# Estimates from a network trained on simulations

When melt-quenched amorphous silicon zinc oxide (Zn/(Si+Zn) = 0.03) is calculated with ML-r2SCAN+rVV10 (remark: a learned potential made the glass), the formation energy is -3.0 eV/atom.
When I4/mmm In(001) on Pnnm PtO2(110) is calculated with ML-r2SCAN+rVV10 with HSE06 band edges (remark: this method failed a lab check), the electron barrier is 0.9 eV.